Machine-learning estimates, not calculations

Cu₂SnTe₃(101) [Imm2]/ZnS(0001)A [P6₃mc] junction / ML-predicted r2SCAN+rVV10 (remark: this method failed a lab check: work of separation) / interface separation energy 0.64 J/m2
AlTi₄N₃(0001) [P6₃/mmc]/CuPN₂(100) [I4̄2d] junction / ML-predicted r2SCAN+rVV10 (remark: this method failed a lab check: work of separation) / interface separation energy 3.97 J/m2
ZrGe₂(010) [Cmcm]/TiAl₃(001) [I4/mmm] junction / ML-predicted r2SCAN+rVV10 / interface separation energy 4.12 J/m2
NiSi₂(111) [Fm3̄m]/ScRh₃(100) [Pm3̄m] junction / ML-predicted r2SCAN+rVV10 / interface separation energy 4.59 J/m2
Mo₃Si(110) [Pm3̄n]/Ag₃PO₄(110) [P4̄3n] junction / ML-predicted r2SCAN+rVV10 (remark: this method failed a lab check: work of separation) / interface separation energy 3.09 J/m2
Cmce Ga(111) on P4/mmm PdHg(110) / ML-predicted r2SCAN+rVV10 / interface separation energy 1.97 J/m2
ZrGe(010) [Pnma]/MgF₂(101) [P4₂/mnm] junction / ML-predicted r2SCAN+rVV10 (remark: this method failed a lab check: work of separation) / interface separation energy 0.69 J/m2
NdCd(100) [Pm3̄m]/RbTbS₂(101̄4) [R3̄m] junction / ML-predicted r2SCAN+rVV10 (remark: this method failed a lab check: work of separation) / interface separation energy 1.39 J/m2
RuAl(110)–TaSi₂(0001) (C40 type) interface / ML-predicted r2SCAN+rVV10 (remark: this method has passed no lab check, and failed one on pairs that react) / work of interfacial separation per unit area 4.86 J/m2
V(110) [Im3̄m]/Hf₃Ge₂(100) [P4/mbm] junction / ML-predicted r2SCAN+rVV10 / interface separation energy 3.94 J/m2
NiSi₂(110) [Fm3̄m]/Cu₃NbS₄(110) [P4̄3m] junction / ML-predicted r2SCAN+rVV10 (remark: this method failed a lab check: work of separation) / interface separation energy 1.05 J/m2
Rb₂PtC₂(101̄0) [P3̄m1]/CuBS₂(101) [I4̄2d] junction / ML-predicted r2SCAN+rVV10 / interface separation energy 0.61 J/m2